Properties predicted by machine learning for real and hypothetical materials (not first-principles results):

ML-r2SCAN meta-GGA run on SiGe (110)/LaPt₂ interface finished: interface energy = 0.08 J/m²
ML-r2SCAN meta-GGA run on gallium nitride (101̄0)/tungsten monoboride interface finished: interface energy = 2.33 J/m²
ML-r2SCAN meta-GGA run on gallium antimonide (110)/vanadium phosphide interface finished: interface energy = 1.44 J/m²
ML-r2SCAN meta-GGA run on diamond (110)/YGa interface finished: interface energy = 3.58 J/m²
ML-r2SCAN meta-GGA run on ZrZn2 on AlSb(110) finished: interface energy = 0.63 J/m²
ML-r2SCAN meta-GGA run on zinc oxide (101̄0)/Pd₂B interface finished: interface energy = 0.78 J/m²
ML-r2SCAN meta-GGA run on silicon (001)/Hf₅Ga₃ interface, with Zn segregation finished: interface energy = 0.36 J/m²
ML-r2SCAN meta-GGA run on Co2Si on Si(111), with segregated N finished: interface energy = 0.08 J/m²
ML-r2SCAN meta-GGA run on Cd₂SeTe (001)/cobalt aluminide interface finished: interface energy = 1.20 J/m²
ML-r2SCAN meta-GGA run on InGaAs₂ (110)/Be₅Au interface finished: interface energy = 0.88 J/m²
ML-r2SCAN meta-GGA run on PdBi2 on O-terminated diamond(001) finished: interface energy = -1.56 J/m²
ML-r2SCAN meta-GGA run on WGe2 on β-Ga2O3(-201) finished: interface energy = 1.52 J/m²
ML-r2SCAN meta-GGA run on gallium nitride (101̄0)/TiNi₂Ga interface finished: interface energy = 1.01 J/m²
ML-r2SCAN meta-GGA run on cadmium sulfide (0001)/terbium interface finished: interface energy = -4.29 J/m²
ML-r2SCAN meta-GGA run on 4H-SiC (0001̄)/scandium arsenide interface finished: interface energy = 2.15 J/m²
ML-r2SCAN meta-GGA run on AlGaAs₂ (001)/vanadium monoboride interface finished: interface energy = 2.28 J/m²
ML-r2SCAN meta-GGA run on AlGaN₂ (0001̄)/lanthanum tristannide interface finished: interface energy = 1.11 J/m²
ML-r2SCAN meta-GGA run on PdSi on c-BN(001) finished: interface energy = 3.87 J/m²
ML-r2SCAN meta-GGA run on α-Ga₂O₃ (112̄0)/manganese monosilicide interface finished: interface energy = 0.62 J/m²
ML-r2SCAN meta-GGA run on CdZnTe₂ (001)/Ta₃B₄ interface finished: interface energy = 1.69 J/m²
ML-r2SCAN meta-GGA run on gallium phosphide (001)/BaSi₆ interface finished: interface energy = -0.40 J/m²
ML-r2SCAN meta-GGA run on zinc oxide (101̄0)/WRh₃ interface finished: interface energy = 2.07 J/m²
ML-r2SCAN meta-GGA run on AlGaN₂ (101̄0)/cobalt monosilicide interface finished: interface energy = 2.24 J/m²
ML-r2SCAN meta-GGA run on NiGa on GaN(0001) finished: interface energy = 1.42 J/m²